Surrogate-model predictions

silicon, single Na interstitial paired with a single N atom replacing Si at nearest-neighbour distance; estimated HSE06; binding energy of the 0 complex: 1.16 eV
rock-salt MgO, nearest-neighbor pair of a Mg vacancy and Sb on the Mg site; ML-estimated HSE06; charge-neutral pair binding energy: 8.56 eV
4H-SiC, nearest-neighbor pair of Pt at a C site and P in place of one C atom; ML-HSE06; binding energy associated with P_C(+1) + Pt_C(-2) → P_C–Pt_C(-1): 0.76 eV
Sc2O3 in Ia-3, migration of interstitial nitrogen, bixbyite, charge -1; surrogate r2SCAN; migration barrier: 1.51 eV
tetragonal ZrO2, Cd on interstitial sites in charge state 0; ML-estimated r2SCAN; activation energy for migration: 1.38 eV
theta-Al2O3, As at a site normally held by Al paired with a single O vacancy at nearest-neighbour distance; ML-predicted HSE06; binding energy (positive if they attract) (As_Al(0) + v_O(0) → As_Al–v_O(0)): 1.59 eV
wurtzite AlN, Zr_Al substitution beside Fe at an Al site; estimated HSE06; energy lowering upon pairing, Fe_Al(-1) + Zr_Al(+1) → Fe_Al–Zr_Al(0): 0.89 eV
TiO2 in I41/amd, Cr in interstitial configuration carrying total charge +4, anatase; estimated HSE06; migration enthalpy: 1.47 eV
2H-MoS2, Sn occupying one Mo site in the first coordination shell of the Li-on-Mo substitution; ML-HSE06; binding energy for E_F pinned at the valence band's top: 0.8 eV
rhombohedral LaAlO3, Pt(i) in the 0 charge state; ML-estimated r2SCAN; long-range migration barrier: 1.49 eV
baddeleyite-type HfO2, Li_Hf substitutional defect and a single C atom replacing O on neighbouring sites; ML-predicted HSE06 (remark: shallow levels aren't counted); +3/+1 charge-state transition energy above the VBM: 2.36 eV
YF3 in Pnma, interstitial Sb atoms, q = +3, orthorhombic; ML-r2SCAN; hopping barrier for long-range diffusion: 1.64 eV
Co in P63/mmc, vacancy-mediated O_Co (V_Co partner), hcp; ML-predicted r2SCAN; kinetic barrier to long-range diffusion: 0.81 eV
wurtzite GaN in P63mc, indium in place of one gallium atom next to an oxygen interstitial; ML-estimated HSE06; binding energy (positive if they attract) (In_Ga(0) + O_i(+1) → In_Ga–O_i(+1)): -0.1 eV
alpha-quartz SiO2 in P3221, nearest-neighbour configuration of C at an interstitial site and Br on the O sublattice; ML-HSE06 (remark: shallow levels aren't counted); +2/+1 level relative to the VBM: 1.77 eV
sinoite (Si2N2O), nickel on the silicon site beside substitutional fluorine on the oxygen sublattice; ML-HSE06; energy lowering upon pairing, F_O(+1) + Ni_Si(-1) → F_O–Ni_Si(0): 1.91 eV
cubic Y2O3, single In atom replacing Y paired with the Cu interstitial at nearest-neighbour distance; surrogate HSE06; binding energy (positive if they attract) (Fermi level at mid-gap): 0.3 eV
wurtzite ZnO, In on Zn's site next to Ta on Zn's site; estimated HSE06; defect-pair binding energy for In_Zn(+1) + Ta_Zn(+1) → In_Zn–Ta_Zn(+2): -0.4 eV
tetragonal SrTiO3 in I4/mcm, nearest-neighbour pair of an extra F atom between lattice sites and Cd occupying one Sr site; ML-estimated HSE06; binding energy (positive if they attract) (Fermi level at the conduction band's bottom): 0.08 eV
diamond, 1NN complex of N substituting for C with Bi on the C sublattice; ML-predicted HSE06 (remark: shallow levels aren't counted); transition level above valence band (-1/-2): 4.97 eV
HfZrO4 in Pc, silicon substituting for hafnium next to an extra, interstitial lithium atom, an ordered alloy; ML-predicted HSE06; Fermi-level-dependent binding energy at the host's own trapped hole's level: 0.17 eV
wurtzite BeO, N_O-V_O complex; ML-HSE06; binding energy of the pair in charge state +1: 1.73 eV
zinc-blende InP, Ga on P's site next to S on P's site; ML-estimated HSE06; binding energy (positive if they attract) (Fermi level at the valence band's top): -0.28 eV
zinc-blende GaP in F-43m, complex of an extra H atom between lattice sites and interstitial Cu at nearest-neighbour separation; ML-estimated HSE06 (remark: shallow levels aren't counted); E_C − ε(+2/0): 1.61 eV
ZrSiO4 in I41/amd, complex of a single Ga atom replacing Zr and C at an interstitial site at nearest-neighbour separation; ML-predicted HSE06; neutral-state association energy: 4.36 eV
ZnTe in F-43m, Sn occupying one Zn site as a nearest neighbour of one Cl atom in an interstitial position; surrogate HSE06; binding energy for E_F pinned at mid-gap: 0.58 eV
β-Ga2O3 in C2/m, Se occupying one O site in the first coordination shell of one Cl atom in an interstitial position; ML-predicted HSE06 (remark: shallow levels aren't counted); +3/+1 thermodynamic level (from VBM): 1.21 eV
bulk hexagonal BN, one Hf atom in place of a host B atom and the Y_B substitutional defect side by side; surrogate HSE06; complex binding energy with E_F at the valence band's top: 0.25 eV
GaSb, Ta_Ga + V_Ga complex, q = 0, zinc-blende; ML-HSE06; diffusion barrier: 1.93 eV
rutile GeO2, interstitial W atoms in charge state 0; estimated HSE06; migration barrier: 1.83 eV
IGZO (InGaZnO<sub>4</sub>) in P2/m, F-for-O substitution adjacent to the vanadium interstitial, ordered mixed crystal; estimated HSE06 (remark: shallow levels aren't counted); E(4+/3+) - E<sub>VBM</sub>: 1.34 eV
TaC, substitutional Zr on the Ta sublattice diffusing with a Ta vacancy, rock-salt; surrogate r2SCAN; activation energy for migration: 4.93 eV